Estimates, from a fitted model

# ML-estimated polycrystalline shear modulus [gigapascals]; ML-estimated Young's modulus [gigapascals]; ML-estimated melting point [K]
Lu2Zn3F12 = 32.7 85 1100
Ba₂SrWO₆ = 40.9 108 2400
Y₈Si₃O = 45.4 114 2000
Cs₂Zr₃ (space group P6₃/mmc) = 8.0 20.5 950
Cd₀.₆₄Sn₀.₃₆I₂ = 8.6 22.4 640
SiRh₂ = 87 237 1900
Cu₆Mg₅ = 34.7 90 950
SrHF₃ = 20.9 53 840